Estimates, from a fitted model

Columns: ML-estimated band gap [eV]; ML-estimated Debye temperature [K]
TiSbRh 1.44 330
KCeSe3.92S0.08 1.54 190
Sr2Lu4Mn2PbO13 1.77 390
SrZrH6O6 5.49 400
Al4GeC4 2.25 720
Ag2SiS2Se 2.41 200
NaAlSn3Se8 1.77 180
Nd3Si2IO8 4.86 380
Al3CuTe5 2.09 220
Rb2In12Se19 1.82 170
GaAs0.01N0.99 3.15 630
Ba3Te3O8F 3.69 240
LiSnF0.04Br2.96 3.02 140
Ag4H6PdS6 1.91 190
AlNaOS 4.68 420
Pr0.9Er0.1VO4 3.33 390
hexagonal TiHgSe3 (P6_3cm, #185) 0.62 170
Li3AuBr6 1.71 150
Mn0.1Ru0.9Si2 0.63 590
LaGa0.6Al0.4N2 3.01 440
MgCd7Te8 1.74 160
BaTa0.06MnSb0.94F 1.04 230
Bi0.05Sb1.95S3 1.62 210
monoclinic KAsS2 (P2_1/c, #14) 2.27 190
K3NaNb2Fe4O11 1.81 410
Ca2YbFeO6 1.75 480
Ga0.76Al0.24As0.134Sb0.866 0.94 280
HoP2BiO8 4.45 390
CsAsSnO4 3.66 250
Tb3As5O12 3.63 330
Fe0.95Ni0.05As2 0.19 500
K2PtO0.06Se1.94 1.55 190